Sc2(TeO3)3 [Pnma], (2 1 0)-oriented surface by ML-r2SCAN → position of filled surface states above the valence band edge 0.302 eV
V2O(SO4) [I41/amd], (1 1 0)-oriented surface by ML-r2SCAN → isotropic surface stress f (tensile positive) 1.04 N/m
Lu2CuFeO5 [Pmn21] by ML-r2SCAN+U → density 7.74 g cm⁻³
Ta12WO33 [C2] by ML-r2SCAN shifted to the HSE06 gap → Abbe coefficient 27.4